Estimates for ideal, clean interfaces

Formula & Functional & Remark & Work of separation [J/m²] \\
\hline
Fm-3m ScSb(100) on Fm-3m PbTe(100) & surrogate r²SCAN+rVV10 & this method failed a lab check: work of separation & 0.46 \\